Estimated by a model fitted to DFT

| crystal | functional | remark | interfacial work of separation [J m⁻²] |
|---|---|---|---|
| Ru(10-11) grown on La2SiO5(100) | ML-predicted r2SCAN+rVV10 | this method failed a lab check: work of separation | 1.3 |
| CoB(110) grown on PbS(100) | ML-predicted r2SCAN+rVV10 | this method failed a lab check: work of separation | 1.7 |
| Pd(001) coating on CaWO4(001) | ML-predicted r2SCAN+rVV10 | this method failed a lab check: a work of adhesion's change between two substrates | 0.8 |
| K2Pt(111) grown on Sr3Ti2O7(001) | ML-predicted r2SCAN+rVV10 | - | 0.4 |
| Pm-3m TbZn(110) on I4/mmm ZrH2(101) | ML-predicted r2SCAN+rVV10 | - | 2 |
| YRh2(111) grown on Mo2C(010) | ML-predicted r2SCAN+rVV10 | - | 3.9 |
| Ca3VN3(010) grown on LiNbO2(0001) | ML-predicted r2SCAN+rVV10 | - | 1.4 |
| Fm-3m CoSi2(110) on I4/mcm CoSn2(100) | ML-predicted r2SCAN+rVV10 | - | 1.7 |